Values estimated by a neural network for real and hypothetical materials (not first-principles results)

1. NdMo₂Si₂ (P1): ML-r²SCAN average interband dielectric loss factor ε″ over the 800–2500 nm band 30.8
2. Co₁₃Ni₁₆ (P6̄): ML-r²SCAN average interband dielectric loss factor ε″ over the 800–2500 nm band 41.0
3. Pt₂CuMg (P4/mmm): ML-r²SCAN average interband dielectric loss factor ε″ over the 800–2500 nm band 25.9
4. TiNbZn (Cmcm): ML-r²SCAN average interband dielectric loss factor ε″ over the 800–2500 nm band 45.1
5. Ca₅CuZn₄ (P4/mmm): ML-r²SCAN average interband dielectric loss factor ε″ over the 800–2500 nm band 10.8
6. InPtB (Cmcm): ML-r²SCAN average interband dielectric loss factor ε″ over the 800–2500 nm band 25.7
7. Eu₄S (Pm3̄m): ML-r²SCAN+rVV10 average interband dielectric loss factor ε″ over the 800–2500 nm band 19.5
8. AgZr₄Zn₃ (P4/mmm): ML-r²SCAN average interband dielectric loss factor ε″ over the 800–2500 nm band 34.5
9. ZrHfC (Pmmn): ML-r²SCAN average interband dielectric loss factor ε″ over the 800–2500 nm band 25.9
10. Ga4PtSb (C2/m): ML-r²SCAN average interband dielectric loss factor ε″ over the 800–2500 nm band 51.2
11. Sr₂MgGe₇Pt₂Au₄ (Pm): ML-r²SCAN average interband dielectric loss factor ε″ over the 800–2500 nm band 36.5
12. Cu₁₂Au₃Ga (P4/mmm): ML-r²SCAN average interband dielectric loss factor ε″ over the 800–2500 nm band 26.3